Estimated by a model fitted to DFT

formula, method, remark, interfacial work of separation [J/m^2]
Fd-3m SrPd2(111)/Fm-3m Al(110) interface, ML-predicted r²SCAN+rVV10, -, 2.32
Ru(0001)/Si-ended CoSi(111) (FeSi structure), ML-predicted r²SCAN+rVV10, "this method has passed no lab check, and failed one on pairs that react", 4.35
C2/m TiO(20-1) on Fm-3m Rh(110), ML-predicted r²SCAN+rVV10, -, 4.12
C2/m PaOBr3(10-1)/Fm-3m BaO(100) interface, ML-predicted r²SCAN+rVV10, -, 0.35
Fm-3m BaTe(100)/Pna2_1 CdP2(010) interface, ML-predicted r²SCAN+rVV10, -, 0.59
I-42d CuBS2(110)/I-42d MgGeAs2(110) interface, ML-predicted r²SCAN+rVV10, -, 0.39
P6_3mc ZnO(0001)B/Fd-3m C(111) interface, ML-predicted r²SCAN+rVV10, -, 3.87
Pnma Pt2Ge3(100)/Pm-3m HfRu(110) interface, ML-predicted r²SCAN+rVV10, -, 3.55